Machine-learning estimates, not calculations

{"formula": "Fm-3m Pd(110) on Cmcm NiB(111)", "xc": "ML-estimated r2SCAN+rVV10", "work of separation per unit area [J m⁻²]": 3.7}
{"formula": "hexagonal Co(10-10)/face-centered cubic Ag(111) stack", "xc": "ML-estimated r2SCAN+rVV10", "work of separation per unit area [J m⁻²]": 2.8}